README: all listed values are machine-learned estimates of what the stated method would give and should not be cited as calculations or measurements. Some random noise has been added.

If ML-predicted hybrid DFT (HSE06) is used for a vacancy of Ge next to Se on Si's site in zinc-blende SiGe (F-43m, an ordered alloy), the resulting binding energy (positive if they attract) (between neutral defects) is 1.7 eV.
This section concerns the defect in diamond cubic Si (Fd-3m) made by adding an interstitial silver atom to a vacancy with four B on neighbouring lattice sites, whose interstitial detachment energy (cost of moving the added interstitial far from the cluster, all species neutral) in ML-predicted hybrid DFT (HSE06) is 4.2 eV.
The binding energy Eb for neutral defects (energy cost of separating the pair) obtained with ML-predicted hybrid DFT (HSE06) for a pair made of the Ge vacancy and an interstitial Na atom in zinc-blende SiGe (F-43m, alloy with ordered site occupancy) is 1.4 eV.
Estimated binding energy of the added interstitial for the ruthenium interstitial attached to a monovacancy with three C substituted in its first shell in Ge (remark: all defects neutral) (ML-predicted hybrid DFT (HSE06)): about 3.7 eV.
Within the ML-predicted hybrid DFT (HSE06) approximation, the trap binding energy (last interstitial only, all species neutral, positive if trapped) for one silver atom in an interstitial position held at a complex of one vacancy and two S on adjoining lattice sites in diamond-cubic Ge (Fd-3m) takes the value 3.1 eV.
Question: For the defect in Si made by adding the cobalt interstitial to a vacancy decorated with two Ga on adjacent substitutional sites, what is the interstitial detachment energy (cost of moving the added interstitial far from the cluster, all species neutral) in ML-predicted hybrid DFT (HSE06)? Answer: 2.6 eV.
For the binding energy (positive if they attract) (between neutral defects) for the indium–gold complex (In_Ge–Au_Ge) in α-Ge, the ML-predicted hybrid DFT (HSE06) value is 0.7 eV.
In ML-predicted hybrid DFT (HSE06), the binding energy of the added interstitial associated with the complex formed when a single palladium interstitial joins the C2V complex in germanium (Ge) (remark: all defects neutral) is 3.3 eV.
In the ML-predicted hybrid DFT (HSE06) description of molybdenum at an interstitial site added to a complex of one vacancy and three P on adjoining lattice sites in diamond cubic Si (Fd-3m), the interstitial trapping energy (energy before capture minus energy after, neutral charge states throughout) is 2.5 eV.
Our ML-predicted hybrid DFT (HSE06) estimate of the association energy (energy cost of separating the pair) for neutral defects for a N–Ru defect pair (N<sub>i</sub>–Ru<sub>Si</sub>) in zinc-blende SiGe (F-43m, an ordered alloy) is about 0.82 eV.
This section concerns Ge containing an extra cobalt atom between lattice sites attached to a vacancy decorated with one Sn on adjacent substitutional sites (remark: all defects neutral), whose stepwise interstitial binding energy in ML-predicted hybrid DFT (HSE06) is about 3.0 eV.
Q: What is the ML-predicted hybrid DFT (HSE06) E_b (neutral pair from neutral constituents, positive = bound) for Au on Si's site next to interstitial Al in zinc-blende SiGe (F-43m, an ordered alloy)? A: 2.3 eV.
